Task: estimate the ML-r2SCAN+rVV10 with HSE06 band edges result for La on Ca's site in Ba8Ca3In6P18 in P-421c (remark: further charges may be stable).
Answer: ε(+/0) − E$_v$ 1.49 eV

Task: estimate the ML-r2SCAN with HSE06 band edges result for a sulfur-on-phosphorus substitution (SP) in orthorhombic CdP$_2$ (remark: further charges may be stable).
Answer: ε(+/0) − E$_v$ 1.47 eV

Task: estimate the ML-DD-RSH-CAM result for a native bismuth interstitial (Bi$_{i}$) in BiInO$_3$ in P2$_1$/c (remark: further charges may be stable).
Answer: ε(+/0) − E$_v$ 3.21 eV

Task: estimate the ML-DD-RSH-CAM result for Si on As's site in CdSiAs2 in I-42d (remark: further charges may be stable).
Answer: ε(+/0) − E$_v$ 0.01 eV

Q: What does ML-hybrid DFT (HSE06) give for an indium-on-antimony substitution (InSb) in Li$_4$SbNb$_3$O$_{12}$ in R3 (remark: further charges may be stable)?
A: The ε(+/0) − E$_v$ is 1.12 eV.

Q: What does ML-DD-RSH-CAM give for a vanadium-on-lead substitution in Mn$_2$Bi$_4$PbO$_{10}$ in C2/m (remark: further charges may be stable)?
A: The ε(+/0) − E$_v$ is 1.70 eV.

Q: What does ML-hybrid DFT (HSE06) give for an oxygen-site vacancy (VO) in rhombohedral GdOF (remark: further charges may be stable)?
A: The ε(+/0) − E$_v$ is 4.69 eV.

Task: estimate the ML-hybrid DFT (HSE06) result for a lanthanum-on-strontium substitution (LaSr) in Sr$_4$Cu$_2$SiGeSb$_5$ in P-1 (remark: further charges may be stable).
Answer: ε(+/0) − E$_v$ 0.64 eV

Q: What does ML-hybrid DFT (HSE06) give for Pt on O's site in BaSrHfZrO6 in F-43m (remark: further charges may be stable)?
A: The ε(+/0) − E$_v$ is 2.65 eV.

Task: estimate the ML-r2SCAN with HSE06 band edges result for W on Ta's site in Ta2O5 in C2/c (remark: further charges may be stable).
Answer: ε(+/0) − E$_v$ 3.62 eV

Q: What does ML-hybrid DFT (HSE06) give for a bismuth-site vacancy (VBi) in DyBi$_2$O$_4$Cl in P4/mmm (remark: further charges may be stable; 4f levels left out)?
A: The ε(+/0) − E$_v$ is 0.96 eV.

Q: What does ML-r2SCAN with HSE06 band edges give for a fluorine-on-tellurium substitution (FTe) in Sn$_5$Te$_6$S$_4$ in R3 (remark: further charges may be stable)?
A: The ε(+/0) − E$_v$ is 0.84 eV.

Task: estimate the ML-r2SCAN with HSE06 band edges result for Cl on S's site in Ca(SCN)2 in C2/c (remark: further charges may be stable).
Answer: ε(+/0) − E$_v$ 1.45 eV

Q: What does ML-hybrid DFT (HSE06) give for a silicon-on-titanium substitution (SiTi) in TiO$_2$ in Pbcn (remark: further charges may be stable)?
A: The ε(+/0) − E$_v$ is 0.76 eV.

Task: estimate the ML-hybrid DFT (HSE06) result for Cl on O's site in BaBi2O4 in C2/m (remark: further charges may be stable).
Answer: ε(+/0) − E$_v$ 3.40 eV

Task: estimate the ML-r2SCAN with HSE06 band edges result for a fluorine-on-sulfur substitution (FS) in CsLiS in P4/nmm (remark: further charges may be stable).
Answer: ε(+/0) − E$_v$ 3.08 eV

Task: estimate the ML-DD-RSH-CAM result for a hydrogen interstitial (H$_{i}$) in ZnGeO$_3$ in R-3 (remark: further charges may be stable).
Answer: ε(+/0) − E$_v$ 5.81 eV

Task: estimate the ML-hybrid DFT (HSE06) result for F on Se's site in RuPSe in P21/c (remark: further charges may be stable).
Answer: ε(+/0) − E$_v$ 0.21 eV

Task: estimate the ML-DD-RSH-CAM result for an arsenic-site vacancy (VAs) in HgCdSi$_2$As$_4$ in I-4 (remark: further charges may be stable).
Answer: ε(+/0) − E$_v$ 0.37 eV

Q: What does ML-hybrid DFT (HSE06) give for an oxygen-on-selenium substitution (OSe) in Nb$_2$Se$_9$ in P-1 (remark: further charges may be stable)?
A: The ε(+/0) − E$_v$ is 0.25 eV.

Q: What does ML-hybrid DFT (HSE06) give for a native oxygen interstitial (O$_{i}$) in CaSiO$_3$ in P-1 (remark: further charges may be stable)?
A: The ε(+/0) − E$_v$ is 1.06 eV.

Task: estimate the ML-r2SCAN with HSE06 band edges result for a niobium-on-hafnium substitution (NbHf) in Hf$_3$Mg$_5$Ni$_3$P$_6$O$_{29}$ in Pnna (remark: further charges may be stable).
Answer: ε(+/0) − E$_v$ 3.34 eV

Task: estimate the ML-r2SCAN with HSE06 band edges result for interstitial Ni in Hf6V3Ni3O19 in Iba2 (remark: further charges may be stable).
Answer: ε(+/0) − E$_v$ 1.52 eV

Q: What does ML-r2SCAN+rVV10 with HSE06 band edges give for a bromine-on-selenium substitution (BrSe) in SiSe$_2$ in Fdd2 (remark: further charges may be stable)?
A: The ε(+/0) − E$_v$ is 1.79 eV.